All values below are estimates from a machine-learned model of what the named method would give, not calculations or measurements. Some random noise has been added.

The interfacial dopant segregation energy for the HfZn2/Si(110) interface with the Pd_i defect (remark: an idealized interface), according to ML-predicted r2SCAN, is -2.0 eV.
For an interface holding O at an areal density of 12.3 nm^-2 between Au(111) and FeSi-type CoSi(110) (remark: not checked against measurements), the work of adhesion (energy per area to part the interface into relaxed surfaces, leaving the impurity where the energy is lower) at the ML-predicted r2SCAN level of theory is 0.1 J/m².
Here the work of separation (relaxed separated slabs minus the joined interface, per unit area, with the impurity on its preferred side) for Cr(110) deposited over H impurities at 1.2e15 cm⁻² on orthorhombic perovskite-type YAlO3(001) (remark: this method failed a lab check: a work of adhesion's change between two substrates) is given by ML-predicted r2SCAN+rVV10 as 1.4 J/m2.
The defect-pair binding energy that ML-predicted HSE06 assigns to the vanadium interstitial directly beside Ti at an interstitial site in zinc-blende GaAs (remark: all defects neutral) is 1.2 eV.
